A fitted model's guesses for possibly hypothetical materials.

ML-r2SCAN gives Hf2LaPd4Ge4 [Immm] an energy of the lowest plasmon mode of 16 eV.
ML-r2SCAN predicts that TiS2(10-1) surface [C2/m] has an occupied surface-state level above the bulk VBM of 0.16 eV.
ML-r2SCAN+rVV10 predicts that an orthorhombic Nb3B4(101)/cubic TiW(111) [bcc (111)] junction has a shortest film–substrate distance of 2.2 Å.
ML-r2SCAN+U+rVV10 shifted to the HSE06 gap predicts that MnSnI4 [P2/c] has an E_onset (direct absorption, α = 1/μm) of 3.1 eV.
ML-r2SCAN predicts that ZnMo2O7 [P21] has a vibrational free energy at 200 K of 54 meV/atom.
ML-r2SCAN gives Hf2Ta6Nb3Pt26Au [P-62m] a bulk modulus divided by modulus of rigidity of 2.7.
ML-r2SCAN predicts that Zn2(BO3)(OH) [P21] has a mean atomic volume of 12 Å^3/atom.
ML-r2SCAN predicts that Ba6Sb7AuO25 [P-1] has a vibrational free energy at 200 K of 48 meV/atom.